Estimated by a model fitted to DFT

ML-r2SCAN+rVV10 predicts that cubic terbium monotelluride (100) on a cubic HfIr3(100) substrate has an ideal work of separation (W_sep) of 3.04 J/m2.
ML-r2SCAN+rVV10 predicts that hexagonal zirconium(10-10) on a tetragonal titanium trialuminide (112) substrate has an ideal work of separation (W_sep) of 3.32 J/m2.
ML-r2SCAN+rVV10 predicts that Pm-3m YbPd(111) on P63/mmc ScTe(10-10) has an ideal work of separation (W_sep) of 1.28 J/m2.
ML-r2SCAN+rVV10 predicts that cubic platinum(110) on a tetragonal copper indium diselenide (110) substrate (remark: this method failed a lab check: work of separation) has an ideal work of separation (W_sep) of 2.39 J/m2.
ML-r2SCAN+rVV10 gives rhombohedral nickel carbide (01-12) on a tetragonal hafnium dihydride (101) substrate an ideal work of separation (W_sep) of 3.33 J/m2.
ML-r2SCAN+rVV10 predicts that cubic VRh3(100) on an orthorhombic V3B4(001) substrate has an ideal work of separation (W_sep) of 5.07 J/m2.
ML-r2SCAN+rVV10 predicts that tantalum nitride (11-20) [P-6m2] on a cubic lanthanum monoselenide (100) substrate has an ideal work of separation (W_sep) of 2.11 J/m2.
ML-r2SCAN+rVV10 predicts that orthorhombic trinickel boride (010) on an orthorhombic Bi2TeO6(110) substrate (remark: this method failed a lab check: work of separation) has an ideal work of separation (W_sep) of 2.85 J/m2.
ML-r2SCAN+rVV10 predicts that the lanthanum(111)–CrB-structured yttrium monosilicide (111) interface (remark: this method has passed no lab check, and failed one on pairs that react) has a separation work of 1.96 J/m2.
ML-r2SCAN+rVV10 gives P63/mmc AgCoO2(0001) on R-3m BaTiF6(01-12) an ideal work of separation (W_sep) of 0.49 J/m2.
ML-r2SCAN+rVV10 predicts that orthorhombic zirconium monogermanide (001) on an orthorhombic scandium aluminate (100) substrate (remark: this method failed a lab check: work of separation) has an ideal work of separation (W_sep) of 1.38 J/m2.
ML-r2SCAN+rVV10 gives tetragonal lead titanate (100) on a hexagonal boron nitride (0001) substrate an ideal work of separation (W_sep) of 0.43 J/m2.
ML-r2SCAN+rVV10 gives cubic cadmium sulfide (110) on a monoclinic hafnium triselenide (10-1) substrate an ideal work of separation (W_sep) of 0.38 J/m2.
ML-r2SCAN+rVV10 predicts that hexagonal nickel antimonide (10-10) on a rhombohedral RbTmS2(0001) substrate (remark: this method failed a lab check: work of separation) has an ideal work of separation (W_sep) of 0.29 J/m2.
ML-r2SCAN+rVV10 gives cubic NbIr3(110) on a tetragonal zinc germanium arsenide (110) substrate (remark: this method failed a lab check: work of separation) an ideal work of separation (W_sep) of 3.61 J/m2.
ML-r2SCAN+rVV10 gives hexagonal ThIr5(0001) on a trigonal strontium metaantimonate (11-20) substrate (remark: this method failed a lab check: work of separation) an ideal work of separation (W_sep) of 3.08 J/m2.
ML-r2SCAN+rVV10 predicts that P4/mbm Nb3B2(100) on Fm-3m TaC(100) has an ideal work of separation (W_sep) of 4.07 J/m2.
ML-r2SCAN+rVV10 gives P-6m2 TaN(10-10) on Pmn21 Te2SO7(010) (remark: this method failed a lab check: work of separation) an ideal work of separation (W_sep) of 0.58 J/m2.
ML-r2SCAN+rVV10 gives the beryllium(0001)–δ-MoN-structured molybdenum mononitride (0001) interface (remark: this method has passed no lab check, and failed one on pairs that react) a separation work of 3.68 J/m2.
ML-r2SCAN+rVV10 predicts that P63/mcm Zr5Si3(10-11) on P63/mmc GaS(0001) (remark: this method failed a lab check: work of separation) has an ideal work of separation (W_sep) of 1.33 J/m2.
ML-r2SCAN+rVV10 gives hexagonal cadmium bromide (0001) [4H polytype] on a hexagonal indium nitride (10-10) substrate an ideal work of separation (W_sep) of 0.36 J/m2.
ML-r2SCAN+rVV10 gives cubic HoTl(111) on a cubic potassium bromide (110) substrate (remark: this method failed a lab check: work of separation) an ideal work of separation (W_sep) of 0.53 J/m2.
ML-r2SCAN+rVV10 gives cubic Ti3AlC(100) on a tetragonal NbIr(101) substrate an ideal work of separation (W_sep) of 4.04 J/m2.
ML-r2SCAN+rVV10 gives cubic ZrW2(100) on a cubic Nb3Au(100) substrate an ideal work of separation (W_sep) of 5.95 J/m2.